Formula	Symmetry	Method	Interband ε2 (3 eV)
Ta₄Nb₃Sn	No. 123	ML-DFT-r2SCAN	16.6